Q: What does ML-DFT-r2SCAN give for the (101) surface plane of Pd3Zn (I4/mmm, No. 139)?
A: The E_vac − EF is 4.7 eV.

Q: What does ML-DFT-r2SCAN give for the (30-31) surface plane of Re3Pt (P6_3/mmc, No. 194)?
A: The E_vac − EF is 4.9 eV.